# Machine-learning estimates for possibly hypothetical materials (not simulated directly)

Q: What does ML-HSE06 give for the (101) surface of K3Sr4Al3Zn3F28 (C2/m) (from the bulk band edges)?
A: The electron affinity is 5.94 eV.

Q: What does ML-HSE06 give for the (01-1) surface of AuPSe4 (P-1) (from the bulk band edges)?
A: The electron affinity is 4.52 eV.

Task: estimate the ML-HSE06 result for the (011) surface of FeNbO6Sr2 (P21/c) (from the bulk band edges).
Answer: electron affinity 3.47 eV

Task: estimate the ML-HSE06 result for the (011) surface of GaInO5Sr2 (Imma) (from the bulk band edges).
Answer: electron affinity 1.69 eV

Q: What does ML-r²SCAN+rVV10 give for the (110) surface of wurtz-stannite Ag2CdS4Sn (from the bulk band edges)?
A: The electron affinity is 4.99 eV.

Task: estimate the ML-r²SCAN result for the (100) surface of AsNa3S4 (P-421c) (from the bulk band edges).
Answer: electron affinity 3.86 eV

Task: estimate the ML-r²SCAN+U result for the (111) surface of BaMgO10Te4 (P21212) (from the bulk band edges).
Answer: electron affinity 2.65 eV

Task: estimate the ML-HSE06 result for the (0001) surface of As2Te3 (R-3c) (from the bulk band edges).
Answer: electron affinity 4.17 eV

Q: What does ML-HSE06 give for the (10-10) surface of AuInMgS2 (P3m1) (from the bulk band edges)?
A: The electron affinity is 4.19 eV.

Q: What does ML-HSE06 give for the (100) surface of HfK2Te3 (C2/m) (from the bulk band edges)?
A: The electron affinity is 2.14 eV.

Task: estimate the ML-r²SCAN result for the (101) surface of CdGeAs2 (I-42d) (from the bulk band edges).
Answer: electron affinity 4.34 eV

Q: What does ML-HSE06 give for the (100) surface of CaO5Te2 (P21/c) (from the bulk band edges)?
A: The electron affinity is 2.82 eV.

Task: estimate the ML-r²SCAN result for the (110) surface of AlO8RuSr4 (Cmmm) (from the bulk band edges).
Answer: electron affinity 2.74 eV

Q: What does ML-r²SCAN+rVV10 give for the (010) surface of AgAlTe2 (C2/c) (from the bulk band edges)?
A: The electron affinity is 3.77 eV.

Task: estimate the ML-r²SCAN result for the (101) surface of Ba3SiSe5 (I4/mcm) (from the bulk band edges).
Answer: electron affinity 2.84 eV

Task: estimate the ML-HSE06 result for the (001) surface of K2O2Sr (P-1) (from the bulk band edges).
Answer: electron affinity -0.71 eV